# Learned estimates of DFT results for real and hypothetical materials

[ML-r2SCAN + spin-orbit coupling] O6Sb2W (C2/c, No. 15): CB spin-splitting coefficient α = 0.000 eV Å
[ML-r2SCAN + spin-orbit coupling] Cu3NbTe2S2 (Cmm2): CB spin-splitting coefficient α = 0.131 eV Å
[ML-r2SCAN + spin-orbit coupling] V4OF17 (Pbca): CB spin-splitting coefficient α = 0.000 eV Å
[ML-r2SCAN + spin-orbit coupling] Ag2LiRbSe2 (P-3m1, No. 164): CB spin-splitting coefficient α = 0.000 eV Å
[ML-r2SCAN + spin-orbit coupling] Ag2CrO4 (P42/mnm): CB spin-splitting coefficient α = 0.000 eV Å
[ML-r2SCAN + spin-orbit coupling] ClO2Tl5 (P4/ncc, No. 130): CB spin-splitting coefficient α = 0.000 eV Å
[ML-r2SCAN + spin-orbit coupling] Br2In (Pbcm, No. 57): CB spin-splitting coefficient α = 0.000 eV Å
[ML-r2SCAN + spin-orbit coupling] Au2O8Sr4Zn (I4/mmm, No. 139): CB spin-splitting coefficient α = 0.000 eV Å
[ML-r2SCAN + spin-orbit coupling] C12H11ClBa4Se (P-1): CB spin-splitting coefficient α = 0.000 eV Å
[ML-r2SCAN + spin-orbit coupling] Sr8As5H (I-4): CB spin-splitting coefficient α = 0.072 eV Å
[ML-r2SCAN + spin-orbit coupling] Ag2ScSe4Y (P2/m, No. 10): CB spin-splitting coefficient α = 0.000 eV Å
[ML-r2SCAN + spin-orbit coupling] Ruddlesden-Popper Nb2O7Rb2Sr: CB spin-splitting coefficient α = 0.000 eV Å
[ML-r2SCAN + spin-orbit coupling] F6FrHgLi (P-31c, No. 163): CB spin-splitting coefficient α = 0.000 eV Å
[ML-r2SCAN + spin-orbit coupling] CoCs2Cu2Se4 (P42/mcm, No. 132): CB spin-splitting coefficient α = 0.000 eV Å
[ML-r2SCAN + spin-orbit coupling] C12H12ICuN4O4S4 (P-1, No. 2): CB spin-splitting coefficient α = 0.000 eV Å
[ML-r2SCAN + spin-orbit coupling] RbGa4O(OH)3F8 (Cm): CB spin-splitting coefficient α = 0.064 eV Å
[ML-r2SCAN + spin-orbit coupling] LiIr(SO4)2 (C2/m): CB spin-splitting coefficient α = 0.000 eV Å
[ML-r2SCAN + spin-orbit coupling] As4Ba7K4Sb2 (R3m, No. 160): CB spin-splitting coefficient α = 0.084 eV Å
[ML-r2SCAN + spin-orbit coupling] NaSc2Al2Co2F17 (C2/m): CB spin-splitting coefficient α = 0.000 eV Å
[ML-r2SCAN + spin-orbit coupling] YTeO4F (C2/m): CB spin-splitting coefficient α = 0.000 eV Å
[ML-r2SCAN + spin-orbit coupling] C4H8Cl2CoO2 (C2/c, No. 15): CB spin-splitting coefficient α = 0.000 eV Å
[ML-r2SCAN + spin-orbit coupling] BF6Na3 (P21/c, No. 14): CB spin-splitting coefficient α = 0.000 eV Å
[ML-r2SCAN + spin-orbit coupling] Ba3I3Sb (Pm-3m, No. 221): CB spin-splitting coefficient α = 0.000 eV Å
[ML-r2SCAN + spin-orbit coupling] BaLiLuS3 (Pnma, No. 62): CB spin-splitting coefficient α = 0.000 eV Å
[ML-r2SCAN + spin-orbit coupling] AuPuSe2 (R-3m, No. 166): CB spin-splitting coefficient α = 0.000 eV Å
[ML-r2SCAN + spin-orbit coupling] Cs5GaSn2 (P21/m, No. 11): CB spin-splitting coefficient α = 0.000 eV Å
[ML-r2SCAN + spin-orbit coupling] La2O3 (P-4m2, No. 115): CB spin-splitting coefficient α = 0.064 eV Å
[ML-r2SCAN + spin-orbit coupling] CsRbCaSn (C2): CB spin-splitting coefficient α = 0.134 eV Å
[ML-r2SCAN + spin-orbit coupling] CsH4KMg (Cmcm, No. 63): CB spin-splitting coefficient α = 0.000 eV Å
[ML-r2SCAN + spin-orbit coupling] Cl2Ge7H3NO (P-1, No. 2): CB spin-splitting coefficient α = 0.000 eV Å
[ML-r2SCAN + spin-orbit coupling] Y6ZrTcO13 (I4/mmm): CB spin-splitting coefficient α = 0.000 eV Å
[ML-r2SCAN + spin-orbit coupling] Ca5N5Sb (Pbcm, No. 57): CB spin-splitting coefficient α = 0.000 eV Å